## Fm-3m ZrN(100)/F-43m BeS(110) stack
ML-r2SCAN+rVV10 with HSE06 band edges results
remark: this method failed a lab check
electron barrier: 0.90 eV

## Im-3m Na(100)/P-3m1 CaMg2Bi2(0001) stack
ML-r2SCAN+rVV10 with HSE06 band edges results
remark: this method failed a lab check
electron barrier: 0.27 eV

## P63/mcm Zr5Al3C(0001)/P4/nmm PrOBr(001) stack
ML-r2SCAN+rVV10 with HSE06 band edges results
remark: this method failed a lab check; 4f levels left out
electron barrier: 1.04 eV

## P213 CoSi(110)/C2/c ZrMo2O8(001) stack
ML-r2SCAN+rVV10 with HSE06 band edges results
remark: this method failed a lab check
electron barrier: 0.42 eV

## Fddd TiSi2(111) on P63mc MgTe(10-10)
ML-r2SCAN+rVV10 with HSE06 band edges results
remark: this method failed a lab check
electron barrier: 1.74 eV

## Fm-3m Ir(110)/F-43m SiGe(110) stack
ML-r2SCAN+rVV10 with HSE06 band edges results
remark: this method failed a lab check
electron barrier: 0.74 eV

## Pm-3m MgPd(111) on Cmc21 Si2N2O(110)
ML-r2SCAN+rVV10 with HSE06 band edges results
remark: this method failed a lab check
electron barrier: 3.68 eV

## Fm-3m TiN(100) on F-43m LiZnP(110)
ML-r2SCAN+rVV10 with HSE06 band edges results
remark: this method failed a lab check
electron barrier: 0.82 eV

## Fm-3m Co2FeSi(100)/R-3m NaInSe2(10-14) stack
ML-r2SCAN+rVV10 with HSE06 band edges results
remark: this method failed a lab check
electron barrier: -0.07 eV

## I41/amd YSi2(101) on F-43m BAs(111)A, fit 2
ML-r2SCAN+rVV10 with HSE06 band edges results
remark: this method failed a lab check
electron barrier: 1.30 eV

## Fm-3m ScSb(100)/R-3m B6As(10-11) stack
ML-r2SCAN+rVV10 with HSE06 band edges results
remark: this method failed a lab check
electron barrier: 1.43 eV

## Fm-3m TiC(100)/P2/c ScTaO4(110) stack
ML-r2SCAN+rVV10 with HSE06 band edges results
remark: this method failed a lab check
electron barrier: 2.25 eV

## P63/mmc PdTe(0001)/R-3m Sb2Te3(0001) stack
ML-r2SCAN+rVV10 with HSE06 band edges results
remark: this method failed a lab check
electron barrier: -0.06 eV

## I4/mmm TiH2(101) on Pbca PdSe2(001)
ML-r2SCAN+rVV10 with HSE06 band edges results
remark: this method failed a lab check
electron barrier: 0.34 eV

## Pm-3m TmAu(110)/R-3c LaAlO3(01-12) stack
ML-r2SCAN+rVV10 with HSE06 band edges results
remark: this method failed a lab check; 4f levels left out
electron barrier: 1.64 eV

## P63/mmc Hf(0001)/R-3m BaSiF6(10-10) stack
ML-r2SCAN+rVV10 with HSE06 band edges results
remark: this method failed a lab check
electron barrier: 3.01 eV